crystal; theory; remark; work of separation W_sep [J m-2]
Hf2PSe2 in bilayer form; ML-r2SCAN+rVV10; this method failed a lab check; 0.340
bilayer MgPTe3; ML-r2SCAN+rVV10; this method failed a lab check; 0.247